# A fitted model's guesses (not calculations)

Formula	Symmetry	System	Method	Remark	Result
hexagonal zirconium (Zr)	P6/mmm	isolated Mo solute atom	ML-DFT-r2SCAN	-	dissolution energy from the elemental solute 1.12 eV
melt-quenched amorphous B31C60N9 (ρ = 2.720 g/cm³)	-	-	ML-r2SCAN+rVV10	a learned potential made the glass	formation energy 0.28 eV/atom
orthorhombic sodium selenate (Na2SeO4)	Pmn21	T = 300 K	ML-DFT-r2SCAN	-	lattice thermal conductivity κl in the absence of isotopic disorder 1.40 W/(m·K)
amorphous B8Al5Se87	-	-	ML-r2SCAN+D3	a learned potential made the glass	formation energy -0.11 eV/atom
junction between Hg0.25Zn0.75S0.9375Te0.0625 and CdMgS (Cd fraction 0.3125) (substrate: AlP(001))	-	-	ML-HSE06 + SOC	this method failed a lab check	valence band step from Cd0.3125Mg0.6875S to Hg0.25Zn0.75S0.9375Te0.0625 0.99 eV
orthorhombic YbCrMoO4	Imma	-	ML-DFT-HSE06	-	high-frequency dielectric constant ε∞ 5.94
orthorhombic Ga3Cu2H3Rh	Pmmn	-	ML-r2SCAN+rVV10	-	bulk modulus B 118 GPa
Hf3Bi/Al2O3 interface	-	-	ML-DFT-r2SCAN	a learned potential made the glass; this method failed a lab check	eWF 3.76 eV
cubic iridium (Ir)	Fm-3m	isolated Sr solute atom	ML-DFT-r2SCAN	-	dissolution energy from the elemental solute 3.53 eV
(114) orthorhombic Sc21InBi7Te16 surface	Pmmm	-	ML-DFT-PBEsol	-	work function φ 3.64 eV
trigonal AgV3O8	P-3m1	-	ML-DFT-HSE06	-	high-frequency dielectric constant ε∞ 5.41
monolayer WSi2N4 on Ag(111)	-	-	ML-r2SCAN+rVV10	-	rigid work of separation 0.45 J/m^2
orthorhombic sodium tetrachloroindate (NaInCl4)	Fmmm	-	ML-r2SCAN+rVV10	-	electron effective mass 0.60 m_e
HgAl4O7	C2/c	-	ML-DFT-r2SCAN	-	estimated VBM–CBM gap 2.72 eV
LaMg2(100) [Fd-3m] deposited on SrHBr(001) [P4/nmm]	-	-	ML-r2SCAN+rVV10	this method failed a lab check	work of interfacial separation 0.32 J/m^2
aluminum containing dissolved sulfur at 500 kelvin	-	-	ML-DFT-r2SCAN	-	segregation free energy at grain boundaries (ΔF_seg) -1.07 eV
(010) orthorhombic Mn2Ni2Sc surface	Cmmm	-	ML-RPBE	-	E_ads(H) from RPBE -0.50 eV
cubic Tl3AlP4	P-43m	diffusion of interstitial aluminum, ion charge: 3, path: the easiest	ML-HSE06 on a learned potential's paths	-	migration barrier Em 1.22 eV
tetragonal Pt6SnTe2	I4mm	-	ML-DFT-r2SCAN	-	estimated VBM–CBM gap 0.00 eV
Lu2Ge2O7	C2/m	(110) surface	ML-DFT-r2SCAN	-	IP 7.11 eV
trigonal Ti2Mn4Cr7Se18	P-3m1	-	ML-DFT-r2SCAN	-	formation energy -0.95 eV/atom
orthorhombic HfScFe19CoPt2	Pmm2	-	ML-DFT-r2SCAN	-	modulus of elasticity in shear 69 GPa
junction between In0.5625Al0.0625Ga0.375As and Zn0.25Cd0.3125Mg0.4375Se (substrate: Cd0.4375Mg0.5625S(001))	-	-	ML-HSE06 + SOC	this method failed a lab check	valence band step from Zn0.25Cd0.3125Mg0.4375Se to In0.5625Al0.0625Ga0.375As 1.28 eV
LiVO2(OH)2	C2/c	(100) surface	ML-r2SCAN+rVV10	-	E_surf 0.43 J/m^2
orthorhombic Ca4Ag3Ge7Se3O18	Pcca	selenium self-interstitial	ML-DFT-HSE06	further charges may be stable	donor level (0/+) above Ev 0.76 eV
Zr8Ga3C6	P2/m	-	ML-DFT-r2SCAN	-	bulk modulus B 154 GPa
(100) orthorhombic HfTaIr surface	Pmmn	-	ML-RPBE	-	E_ads(H) from RPBE -0.81 eV
rhombohedral Ti2YAl3	R-3m	-	ML-DFT-r2SCAN	-	bulk modulus B 99 GPa
BaSr2Re2O9	R-3m	(01-12) surface	an ML model of the study of adsorption in HSE06 (starting from r2SCAN's structures)	-	ΔE_S* (HSE06) -0.77 eV
Ni11Pd20Cu4Au4Zn3	Cmmm	(100) surface	ML-DFT-r2SCAN	-	adsorption energy of OOH calculated with the r²SCAN functional 4.00 eV
CoFeN	P4mm	-	ML-DFT-r2SCAN	-	estimated VBM–CBM gap 0.00 eV
PdSe(110) [P42/mbc] contacted by In(101) [I4/mmm]	-	-	ML-r2SCAN+rVV10 with HSE06 band edges	this method failed a lab check	Schottky barrier height for electrons 0.02 eV